Estimated by a model fitted to DFT

Q: What does ML-estimated HSE06 give for the nearest-neighbour configuration of the Na-on-Mg substitution and substitutional Sn on the Mg site in rock-salt MgO?
A: The binding energy evaluated at mid-gap is 0.89 eV.

Q: What does ML-predicted HSE06 give for K substituting for Ga next to a Mn_i interstitial in β-Ga2O3?
A: The binding energy for K_Ga(0) + Mn_i(+2) → K_Ga–Mn_i(+2) is 1.9 eV.

Task: estimate the ML-HSE06 result for the first-neighbour pair formed by one W atom in place of a host Hf atom and Ag occupying one Hf site in monoclinic HfO2 [P21/c].
Answer: binding energy (positive if they attract) (Ag_Hf(-2) + W_Hf(+2) → Ag_Hf–W_Hf(0)) 1.28 eV

Q: What does surrogate HSE06 give for substitutional Ti on the Ge site with the Mn interstitial as its nearest neighbour in rutile GeO2?
A: The energy gain upon Ti_Ge(0) + Mn_i(+1) → Ti_Ge–Mn_i(+1) is 0.28 eV.

Task: estimate the estimated HSE06 result for Li on Zr's site next to W on Zr's site in monoclinic ZrO2.
Answer: fixed-charge binding energy for Li_Zr(-1) + W_Zr(+2) → Li_Zr–W_Zr(+1) 0.75 eV

Task: estimate the ML-r2SCAN result for vacancy-mediated As_Mo (V_Mo partner) in Mo [Im-3m] (bcc).
Answer: long-range migration barrier 1.56 eV

Task: estimate the ML-predicted HSE06 result for interstitial As diffusion in Al2O3 [R-3c] (corundum, charge +1).
Answer: migration barrier 2 eV

Task: estimate the surrogate HSE06 result for the B_C-Hf_C complex in 4H-SiC (remark: shallow levels aren't counted).
Answer: energy of the 0/-1 transition above the valence band top 2.1 eV

Q: What does surrogate HSE06 give for a nearest-neighbor pair of a Cr atom at an interstitial site and Ag at a Si site in c-Si?
A: The binding energy for Ag_Si(-1) + Cr_i(+1) → Ag_Si–Cr_i(0) is 1.41 eV.

Q: What does ML-HSE06 give for the As_O-H_i complex in alpha-quartz SiO2 [P3221]?
A: The binding energy (positive if they attract) (As_O(-1) + H_i(-1) → As_O–H_i(-2)) is -0.47 eV.

Q: What does ML-predicted HSE06 give for substitutional Si on the Ga site and the V_Ga defect on neighbouring sites in wurtzite GaN [P63mc] (remark: shallow levels aren't counted)?
A: The position of the +1/0 level above the VBM is 0.96 eV.

Q: What does ML-predicted HSE06 give for Hf replacing an In atom paired with W substituting for In in bixbyite In2O3?
A: The binding energy (positive if they attract) (Hf_In(+1) + W_In(+3) → Hf_In–W_In(+4)) is -0.91 eV.